Learned estimates of DFT results for known or invented materials (not calculations)

Pd3Sn on AlGaSb2(001)
functional: ML-DFT (r2SCAN)
specific interfacial energy: 0.1 J m-2

NbWSeS$_3$ (C2/m)
functional: ML-r2SCAN+rVV10
estimated band gap: 0.0 eV

Ca3WO6 (Ia-3)
functional: ML-DFT (r2SCAN)
bulk modulus B: 125 GPa

Ge$_{0.36}$Sn$_{0.35}$Zn$_{0.29}$O$_x$ glass
functional: ML-r2SCAN+rVV10
remark: a learned potential made the glass
density (d): 5.5 g/cm^3

β-AlIn$_x$Ga$_{1-x}$O$_3$ (x = 0.25)/β-(Al$_x$In$_{1-x}$)$_2$O$_3$ (x = 0.75) heterojunction grown on β-Al$_{0.5}$Ga$_{1.5}$O$_3$($\bar{2}$01)
functional: an ML model of a dielectric-dependent hybrid + SOC
remark: this method failed a lab check
conduction band offset E$_c$(β-Al$_{1.5}$In$_{0.5}$O$_3$) − E$_c$(β-AlIn$_{0.25}$Ga$_{0.75}$O$_3$): 0.3 eV

Sc$_2$MoFe$_3$ (I$\bar{4}$3m)
functional: ML-DFT (r2SCAN)
intraband plasma frequency: 2.4 eV

SrO(100) [Fm$\bar{3}$m] deposited on Cu(100) [Fm$\bar{3}$m], fit 4
functional: ML-r2SCAN+rVV10
remark: this method failed a lab check
work of separation (WoS): 1.0 J m-2

KAgAl2Cl8 (R-3)
functional: ML-r2SCAN+rVV10
estimated band gap: 4.4 eV

LaNbC$_2$ (R$\bar{3}$m)
functional: ML-r2SCAN+rVV10
estimated band gap: 0.0 eV

NbSbF$_{10}$ (010) (P$\bar{1}$), from the bulk band edges
functional: ML-hybrid DFT (HSE06)
ionization potential (IP): 11.9 eV

Immm CsO(011) on R-3m NaErS2(0001), fit 2
functional: ML-r2SCAN+rVV10 with HSE06 band edges
remark: 4f levels left out
valence band offset E$_v$(CsO) − E$_v$(NaErS$_2$): 1.0 eV

LuCuZnTe3 (R3m)
functional: ML-HSE06 with spin-orbit coupling where it matters, over all directions
m$_e$*: 0.5 m₀